Estimates for ideal, clean interfaces

Formula	Method	Remark	Interfacial work of separation [J m-2]
cubic niobium(111) on a rhombohedral tellurium trioxide (0001) substrate	estimated r2SCAN+rVV10	this method failed a lab check: work of separation	8.48
hexagonal chromium aluminum carbide (101̄0) on a monoclinic arsenic trisulfide (010) substrate	estimated r2SCAN+rVV10	this method failed a lab check: work of separation	1.07
monoclinic molybdenum dioxide (010) on an orthorhombic Ag₂GeS₃(100) substrate	estimated r2SCAN+rVV10	this method failed a lab check: work of separation	0.47
trigonal ditantalum nitride (112̄1̄) on a cubic TmAu(100) substrate	estimated r2SCAN+rVV10	-	3.23
orthorhombic nickel germanide (101) on a hexagonal terbium(101̄0) substrate	estimated r2SCAN+rVV10	-	3.39
cubic Ni₃Ge(100) on an orthorhombic dimolybdenum carbide (101) substrate	estimated r2SCAN+rVV10	-	4.76
orthorhombic dinickel germanide (100) on a trigonal germanium dioxide (101̄1) substrate	estimated r2SCAN+rVV10	this method failed a lab check: work of separation	1.53
cubic radium(110) on a tetragonal Hf₅Te₄(100) substrate	estimated r2SCAN+rVV10	-	0.66
orthorhombic scandium digermanide (021) on an orthorhombic Nb₃B₄(001) substrate	estimated r2SCAN+rVV10	-	3.71
cubic CoGa(110) on a cubic thorium(111) substrate	estimated r2SCAN+rVV10	-	3.05
cubic niobium(100) on an orthorhombic potassium trisulfide (010) substrate	estimated r2SCAN+rVV10	this method failed a lab check: work of separation	3.7
Fm-3m Co2FeAl(100) on Pm-3m TmAu(100)	estimated r2SCAN+rVV10	-	3.56
hexagonal Zr₅Al₃C(101̄0) on a tetragonal copper indium diselenide (110) substrate	estimated r2SCAN+rVV10	this method failed a lab check: work of separation	2.06
cubic yttrium sesquicarbide (100) on a cubic gallium arsenide (100) substrate	estimated r2SCAN+rVV10	this method failed a lab check: work of separation	2.2
zirconium(0001) on FeB-type hafnium monosilicide (111)	estimated r2SCAN+rVV10	this method has passed no lab check, and failed one on pairs that react	3.56
orthorhombic CaAg(001) on a tetragonal praseodymium oxychloride (001) substrate	estimated r2SCAN+rVV10	this method failed a lab check: work of separation	0.48
Cmcm HfGe2(010) on F-43m GaP(100)	estimated r2SCAN+rVV10	this method failed a lab check: work of separation	2.33
cubic lanthanum hexaboride (111) on a hexagonal AuSn(0001) substrate	estimated r2SCAN+rVV10	-	1.54
hexagonal samarium(0001) on a hexagonal Ti₂AlN(0001) substrate	estimated r2SCAN+rVV10	-	3.2
cubic lanthanum dihydride (111) on a cubic sodium selenide (111) substrate	estimated r2SCAN+rVV10	this method failed a lab check: work of separation	0.37
trigonal Ag₂BaS₂(101̄1) on a trigonal CaMg₂As₂(101̄1) substrate	estimated r2SCAN+rVV10	-	1.16
Fddd TiGe2(001) on I41/amd LuPO4(110)	estimated r2SCAN+rVV10	this method failed a lab check: work of separation	0.61
cubic PrCd(100) on a cubic vanadium(110) substrate	estimated r2SCAN+rVV10	-	2.91
Li(110) on Ca-ended CaSnO3(010) (orthorhombic perovskite structure)	estimated r2SCAN+rVV10	this method failed a lab check: a work of adhesion's change between two substrates	1.13